Output of a DFT surrogate

amorphous Zr67La17Ba9Si7 oxide; ML-r2SCAN+rVV10 (remark: a learned potential made the glass); formation energy relative to the pure elements: -3.62 eV per atom
amorphous Hf35Al35Y30 oxide; ML-r2SCAN+rVV10 (remark: a learned potential made the glass); mass density: 6.30 g/cm3
RaPO3F (P21/c, #14), neutral radium vacancy defect (Vac_{Ra}), Ra-rich conditions; ML-DFT (r2SCAN); formation energy E_f: 12.00 eV
KTa0.5Nb0.5O3/PbZr0.25Sn0.75O3 on BaSn0.5Ti0.5O3(001); an ML model of a dielectric-dependent hybrid with spin–orbit coupling (remark: this method failed a lab check); CBM of PbZr0.25Sn0.75O3 relative to KTa0.5Nb0.5O3: 0.81 eV